Rough figures, taken from calculations and perturbed at random

## baddeleyite-type HfO2, Lu on Hf's site next to interstitial Cu
approximate HSE06 results
+2/+1 charge-state transition energy above the VBM: 0.17 eV